Surrogate-model predictions

| Compound | Method | Work of separation [J/m^2] |
|---|---|---|
| film of titanium diboride (10-12) [P6/mmm] on chromium (100) [Im-3m] | surrogate r2SCAN+rVV10 | 5 |